Estimated by a model fitted to DFT

## h-BN (P63/mmc), B vacancy as a nearest neighbour of the N_B substitutional defect
ML-estimated HSE06 results
remark: shallow levels aren't counted
location of ε(-2/-3) above the valence band edge: 5.26 eV

## diamond cubic Si (Fd-3m), Ag on Si's site next to Be on Si's site
estimated HSE06 results
remark: shallow levels aren't counted
-1/-2 level relative to the VBM: 0.96 eV

## zinc-blende GaAs, O_As-W_Ga complex
estimated HSE06 results
remark: shallow levels aren't counted
location of ε(0/-1) above the valence band edge: 1.3 eV

## wurtzite GaN, Mn_Ga-Fe_i complex
ML-predicted HSE06 results
remark: shallow levels aren't counted
transition level above valence band (+2/+1): 0.77 eV

## monoclinic HfO2 (P21/c), one Hf atom in an interstitial position in the first coordination shell of Cd on the Hf sublattice
ML-predicted HSE06 results
remark: shallow levels aren't counted
ε(-2/-3) − E_V: 5.67 eV

## beta-Ga2O3, nearest-neighbour pair of substitutional Ge on the Ga site and an interstitial Cr atom
estimated HSE06 results
remark: shallow levels aren't counted
transition level above valence band (+2/+1): 3.28 eV

## zinc-blende ZnS (F-43m), nearest-neighbour configuration of the Si_Zn substitutional defect and the S monovacancy
estimated HSE06 results
remark: shallow levels aren't counted
position of the 0/-1 level above the VBM: 3.14 eV

## zircon-type HfSiO4, one Si atom in place of a host Hf atom in the first coordination shell of a single O interstitial
estimated HSE06 results
remark: shallow levels aren't counted
transition level above valence band (-2/-4): 5.97 eV

## monoclinic ZrO2, In_Zr substitution paired with substitutional S on the O sublattice
ML-estimated HSE06 results
remark: shallow levels aren't counted
thermodynamic charge transition level (+5/+3) from the valence band: 1.11 eV

## α-Al2O3, Ga_Al-P_Al pair
ML-predicted HSE06 results
remark: shallow levels aren't counted
transition level for -2/-4 relative to the VBM: 7.36 eV

## B1 MgO, single In atom replacing Mg and Ti substituting for Mg side by side
surrogate HSE06 results
remark: shallow levels aren't counted
transition level above valence band (0/-1): 6.46 eV

## CuAu-I ordered InGaAs2 (P-4m2), C_Ga substitution next to substitutional P on the Ga sublattice, an ordered alloy
ML-predicted HSE06 results
remark: shallow levels aren't counted
energy of the +2/+1 transition above the valence band top: 0.18 eV